Estimates for ideal, clean interfaces

ML-estimated r2SCAN+rVV10 run on Ni3C (01-12) (R-3c) deposited on Sn (101) (I4_1/amd) finished: interfacial work of separation = 3.2 J m⁻²
ML-estimated r2SCAN+rVV10 run on Fm-3m Au(111) on I4/mcm Zr2Ni(211) finished: interfacial work of separation = 4 J m⁻²
ML-estimated r2SCAN+rVV10 run on PdCu3 (111) (Pm-3m) deposited on Cs2HgO2 (001) (I4/mmm) (remark: this method failed a lab check: work of separation) finished: interfacial work of separation = 0.5 J m⁻²
ML-estimated r2SCAN+rVV10 run on YPd3 (110) (Pm-3m) deposited on BiInO3 (010) (Pna2_1) (remark: this method failed a lab check: work of separation) finished: interfacial work of separation = 2.5 J m⁻²
ML-estimated r2SCAN+rVV10 run on P-3m1 Ti2O(0001) on Pm-3m YZn(111) finished: interfacial work of separation = 3.1 J m⁻²
ML-estimated r2SCAN+rVV10 run on CsPbBr3 (010) (Pnma) deposited on LaTaO4 (001) (P2_1/c) finished: interfacial work of separation = 0.7 J m⁻²
ML-estimated r2SCAN+rVV10 run on Im-3m W(110) on I4/mcm Nb5Ge3(211) finished: interfacial work of separation = 4.6 J m⁻²
ML-estimated r2SCAN+rVV10 run on Fm-3m ScAs(100) on P-3m1 PtSe2(0001) finished: interfacial work of separation = 0.5 J m⁻²